This document contains no calculations or measurements, only machine-learned estimates of what each named method would give. Some random noise has been added.

For a system consisting of a single Bi atom replacing Si next to one Ag atom in place of a host Si atom in silicon, the ML-HSE06 pair binding energy (energy of the isolated neutral defects minus that of the neutral pair) is 1.5 eV.
ML-HSE06 puts the defect-pair binding energy for substitutional Bi on the O site in the first coordination shell of Sn at a site normally held by Ga in β-Ga2O3 (remark: all defects neutral) at 0.85 eV.
Next is orthorhombic perovskite-type LaInO3(010) coated with Ag(111), with O at 3/4 monolayer coverage at the boundary (remark: not checked against measurements), where ML-r2SCAN puts the relaxed adhesion energy (work per area to split the interface, minimized over which surface keeps the impurity) at about 1.4 J/m².
In the ML-HSE06 description of substitutional Ga on the Ge site and a single Na interstitial on neighbouring sites in Ge (Fd-3m), the binding energy (neutral pair relative to its separate neutral parts, positive if bound) is about 1.5 eV.
We consider Hf at an interstitial site at the interface between HfNi2Si2 (relaxed from COD 1539240) and Si(111) (remark: an idealized interface), for which the ML-r2SCAN segregation energy (best interface site versus semiconductor bulk, negative values favour pile-up) is about -3.05 eV.
Density functional theory with ML-HSE06 puts the neutral-state binding energy for one As atom in place of a host Si atom directly beside an interstitial Pt atom in orthorhombic Si2N2O at 2.0 eV.
The entry for substitutional Mg paired with vanadium substituting for Ge at nearest-neighbour distance in Ge (Fd-3m) records the ML-HSE06 binding energy (energy released when two neutral defects form a neutral pair) as about 1.3 eV.
For one Cl atom in place of a host O atom and the C-on-Sn substitution in adjacent positions in the SnO2 lattice, the ML-HSE06 defect binding energy (pair and separate parts all uncharged, positive means bound) is 2.58 eV.
The predicted pair binding energy for an extra Li atom between lattice sites next to a single Ta interstitial in Si (Fd-3m) (remark: all defects neutral), using ML-HSE06, is 0.93 eV.
If ML-r2SCAN+rVV10 is used for a layer of TiAl(101) on a substrate of Al-ended 211 MAX-type V2AlC(0001) with 9.9e14 atoms/cm² of O sandwiched between them (remark: this method has passed no lab check, and failed one on pairs that react), the resulting relaxed separation energy per unit area is 1.6 J/m2.
Note that the ML-HSE06 defect-pair binding energy for the nearest-neighbour pair of substitutional In on the Ge site and Ta occupying one Ge site in germanium (remark: all defects neutral) is about 0.8 eV.
The ML-r2SCAN+rVV10 value of the relaxed separation energy per unit area for Cr(110) bonded to bixbyite-type Y2O3(110) with a sheet density of 1.1e15 N atoms per cm² in between (remark: this method failed a lab check: a work of adhesion's change between two substrates) is about 1.0 J/m².
ML-r2SCAN dopant segregation energy (best interface site relative to the semiconductor interior, negative if the interface is preferred) for substitutional As in the interfacial region of WGe2/Si(001) (remark: an idealized interface): about -0.7 eV.
For a single Ga atom replacing Si at the interface that Si(110) forms with Mo (remark: an idealized interface), the ML-r2SCAN best-site segregation energy (interface minus semiconductor interior) is about -1.15 eV.
Note on the W_i defect next to a single vanadium interstitial in SiGe (F-43m): neutral-pair binding energy (positive when the pair is more stable than its separate neutral parts) with ML-HSE06 is 0.6 eV.
